Calculated results with some random noise added

According to approximate HSE06, a carbon atom occupying an oxygen site next to a vacant oxygen site in monoclinic HfO2 (remark: C_O–v_O(+6) may not be converged) has a binding energy of the complex formed via C_O(+4) + v_O(+2) → C_O–v_O(+6) of -0.6 eV.
At the approximate HSE06 level, a H_i interstitial beside Al replacing a Ge atom in diamond-cubic Ge (Fd-3m) shows a pair binding energy (Al_Ge(-1) + H_i(+1) → Al_Ge–H_i(0)) of 0.95 eV.
According to approximate r2SCAN, mobile interstitial Al in charge state +1 in GaSb (zinc-blende) has a migration enthalpy (in all three dimensions) of 1.59 eV.
At the approximate HSE06 level, the nearest-neighbour configuration of the Ga monovacancy and a single N atom replacing O in InGaZnO4 (P2/m) (an ordered alloy) (remark: the host may rearrange around N_O–v_Ga(+4); N_O–v_Ga(+4) may not be converged; N_O(+4) may not be converged; the host may rearrange around v_Ga(0); v_Ga can rearrange into a lower defect) shows an energy gain upon N_O(+4) + v_Ga(0) → N_O–v_Ga(+4) of 5.94 eV.
According to approximate HSE06, N in place of one O atom paired with a H_i interstitial in bixbyite Y2O3 has a binding energy (positive if they attract) (N_O(+3) + H_i(+1) → N_O–H_i(+4)) of -0.93 eV.
At the approximate HSE06 level, F occupying one O site paired with F at a site normally held by O at nearest-neighbour distance in monoclinic ZrO2 (P21/c) shows a binding energy (attraction positive) for F_O(0) + F_O(0) → F_O–F_O(0) of 0.39 eV.
At the approximate HSE06 level, fluorine substituting for carbon paired with a phosphorus atom occupying a silicon site in 4H-SiC shows a transition level below conduction band (+2/+1) of 1.2 eV.
According to approximate HSE06, a Ga interstitial in wurtzite GaN has a transition level for +3/+2 relative to the VBM of 2.29 eV.
At the approximate HSE06 level, Ge replacing an Al atom next to a Li_Al substitution in wurtzite AlN shows an energy of the +1/0 transition above the valence band top of 0.4 eV.
At the approximate HSE06 level, Cl on O's site next to Zn on Ga's site in beta-Ga2O3 shows a binding energy (positive if they attract) (Cl_O(+1) + Zn_Ga(0) → Cl_O–Zn_Ga(+1)) of 0.43 eV.
At the approximate r2SCAN level, Ta migration by the vacancy mechanism in TiO2 (P42/mnm) (rutile, on Ti's site, paired with a vacancy of Ti, charge -3) shows a migration enthalpy (along [0 0 1]) of 1.74 eV.
At the approximate HSE06 level, a vacancy of Ge next to interstitial O in zinc-blende SiGe (an ordered alloy) (remark: v_Ge–O_i can rearrange into a lower defect; v_Ge(0) can rearrange into a lower defect) shows a binding energy (positive if they attract) (between neutral defects) of 2.83 eV.
According to approximate HSE06, P_int(+3) in SnO2 (P42/mnm) (rutile) (remark: At the lowest form or the saddle a carrier is only weakly bound, and spreads over much of the supercell) has a migration energy (along [0 0 1]) of 1.71 eV.
According to approximate HSE06, N on the O site beside a F_O substitution in bixbyite In2O3 has a neutral binding energy of 0.94 eV.
According to approximate HSE06, Hf at a site normally held by Al in the first coordination shell of Hf occupying one Al site in rhombohedral LaAlO3 (remark: the host may rearrange around Hf_Al–Hf_Al(0)) has a binding energy with pair and constituents neutral of 0.57 eV.
According to approximate HSE06, C on N's site next to Mg on Si's site in β-Si3N4 (remark: C_N–Mg_Si can rearrange into a lower defect) has a binding energy (positive if they attract) (C_N(+1) + Mg_Si(0) → C_N–Mg_Si(+1)) of 1.06 eV.
According to approximate HSE06, the C interstitial immediately neighbouring Bi occupying one Si site in c-Si has an energy gain upon Bi_Si(+1) + C_i(0) → Bi_Si–C_i(+1) of 0.29 eV.
According to approximate r2SCAN, interstitial Sn atoms in the +2 charge state in BN (hexagonal) has an energy barrier for diffusion (excluding formation) (within the (0 0 1) plane) of 0.59 eV.
According to approximate HSE06, a vacancy of W next to interstitial H in bulk 2H-WS2 has a binding energy of the neutral pair of 2.76 eV.
At the approximate r2SCAN level, F migration by the vacancy mechanism in ZnO (P63mc) (wurtzite, on O's site, paired with a vacancy of O, charge +3) (remark: The guest and the vacancy have formal charges of one sign, so they may repel, and be kept together only by the definition; The lowest form's or the saddle's largest moves, in the smaller cell and then in HSE06, add up to over 0.8 Å, so HSE06's value is less sure) shows a hopping barrier for long-range diffusion (within the (0 0 1) plane) of 1.54 eV.
According to approximate HSE06, P on S's site next to a vacancy of S in bulk 2H-MoS2 has a binding energy for all-neutral constituents of 0.56 eV.
According to approximate HSE06, In on Cd's site next to P on Te's site in zinc-blende CdTe (F-43m) has a binding energy of the pair in charge state 0 of 0.46 eV.
According to approximate HSE06, Sn on Ga's site next to a vacancy of As in zinc-blende GaAs (remark: Sn_Ga–v_As can rearrange into a lower defect; v_As can rearrange into a lower defect) has a binding energy (positive if they attract) (Sn_Ga(+1) + v_As(+1) → Sn_Ga–v_As(+2)) of 0.57 eV.
At the approximate HSE06 level, Sb on Ge's site next to a vacancy of O in rutile GeO2 (P42/mnm) shows an equilibrium binding energy at mid-gap of -0.05 eV.
According to approximate r2SCAN, Mg_Au bound to a nearest-neighbour Au vacancy in fcc Au has a diffusion barrier (in all three dimensions) of 0.58 eV.
At the approximate HSE06 level, Cr migration by the interstitial mechanism in Cu2O (Pn-3m) (cuprite, charge +1, unpaired electrons: 5) (remark: The search reached its limit of time before it had tried every likely hop, so a lower path is likelier than usual; In HSE06, in the smaller cell, the end of a hop relaxed to below the form that HSE06's barrier counts from, so that barrier may be too low by about 0.2 eV) shows a kinetic barrier to long-range diffusion (in all three dimensions) of 0.94 eV.
At the approximate HSE06 level, a complex of La replacing an Al atom and the Al vacancy in alpha-Al2O3 (R-3c) (remark: La_Al–v_Al(-3) may not be converged; La_Al–v_Al can rearrange into a lower defect) shows a transition level above valence band (-1/-3) of 2.27 eV.
At the approximate HSE06 level, boron substituting for magnesium next to nitrogen at an oxygen site in MgO (Fm-3m) (remark: B_Mg–N_O(+4) has rearranged away from the named sites; B_Mg–N_O(+4) may not be converged) shows a binding energy of the complex formed via B_Mg(+1) + N_O(+3) → B_Mg–N_O(+4) of 3.61 eV.
According to approximate HSE06, the Zn-on-In substitution paired with the V_In defect at nearest-neighbour distance in zinc-blende InP (remark: Zn_In–v_In can rearrange into a lower defect; v_In can rearrange into a lower defect) has a binding energy (positive if they attract) (Zn_In(-1) + v_In(-2) → Zn_In–v_In(-3)) of -0.11 eV.
At the approximate HSE06 level, W interstitial [+2] in hexagonal La2O3 shows a migration energy (within the (0 0 1) plane) of 2.42 eV.
According to approximate HSE06, lanthanum on the zirconium site beside lanthanum in place of one zirconium atom in HfZrO4 (Pc) (an ordered alloy) (remark: La_Zr–La_Zr(+1) has rearranged away from the named sites; the host may rearrange around La_Zr–La_Zr(+1); a lower state of La_Zr–La_Zr(+1) may be missing; the host may rearrange around La_Zr(+1)) has an energy released by the reaction La_Zr(0) + La_Zr(+1) → La_Zr–La_Zr(+1) of 0.7 eV.
According to approximate HSE06, a F_O substitution paired with zirconium in place of one silicon atom in α-quartz SiO2 has a +1/-1 level relative to the VBM of 4.96 eV.